Crystal & Symmetry & System & Theory & Remark & Result \\
\hline
Pt(111) on BeO(11−20) (wurtzite structure) & - & - & ML-r2SCAN+rVV10 with HSE06 band edges & - & n-type Schottky barrier height 6.0 eV \\
triclinic RaMgCu$_{2}$Hg$_{4}$F$_{16}$ & P$\bar{1}$ & - & ML-r2SCAN+U & - & formation energy per atom -2.3 eV per atom \\
Rh4NbSi4 & Pnma & (101) surface & ML-DFT-r2SCAN & - & surface energy 1.9 J/m² \\
melt-quenched amorphous gallium zinc indium oxide (Ga$_{0.4}$Zn$_{0.37}$In$_{0.23}$O$_{1.315}$) & - & - & ML-DFT-r2SCAN & a learned potential made the glass & dielectric constant κ (static) 13 \\